# A fitted model's guesses for materials that may not exist (not calculations)

crystal, space group, theory, predicted band-gap energy [eV]
N8H4Br2O2, C2/c, ML-HSE06, 3.60
hexagonal CdLa4Si3O13, #173, ML-HSE06, 5.63
monoclinic NiMnP2O7, #5, ML-HSE06, 4.91
orthorhombic Rb2MoO3(SO3), #62, ML-HSE06, 4.04
orthorhombic Cu4Te2SeS, #43, ML-HSE06, 0.00
CaVAs2O7, P21/c, ML-GW (G₀W₀@r²SCAN), 3.72
Li3Ag14IBr18, Cm, ML-HSE06, 1.67
monoclinic CW2O8, #13, ML-HSE06, 3.46